Compound  Symmetry  System  Theory  Remark  Result
trigonal Co8Al7  P-3m1, No. 164  (11-20) surface plane  an ML model of the study of adsorption in HSE06+D4 (starting from r2SCAN+rVV10's structures)  -  adsorption energy of sulfur from HSE06 with the D4 dispersion correction -2.41 eV
a-Sc0.44W0.29Al0.27OxNy (N/(N+O) = 0.66)  -  -  ML-DFT-r2SCAN  a learned potential made the glass  static dielectric constant 19.8
rhombohedral Pr4EuN5  R-3m, No. 166  (01-12) surface plane  ML-r2SCAN+rVV10  -  electron work function 2.81 eV
triclinic H6C5N3O3F  P-1, No. 2  -  ML-PBEsol+U  without LO-TO splitting  highest phonon wavenumber at q = 0 (without LO–TO splitting) 3371 cm⁻¹
Ce2ZrO6  C2/c  O vacancy, in the growth that favours it most  ML-r2SCAN with HSE06 band edges  further charges may be stable  formation energy (E_F = E_g/2) -1.32 eV
AgMg2GaTe4  I-42m  -  ML-r2SCAN+rVV10  -  Tr(κ_L)/3 of the isotopically pure material at 300 K (BTE, r2SCAN functional) 2.70 W/mK
hexagonal Al  P63/mmc, No. 194  dilute-limit Mn incorporation  ML-DFT-r2SCAN  -  solution energy relative to the elemental solute -0.52 eV
amorphous Hf95Ni5 oxide  -  -  ML-r2SCAN+rVV10  a learned potential made the glass  Young's modulus E 151 GPa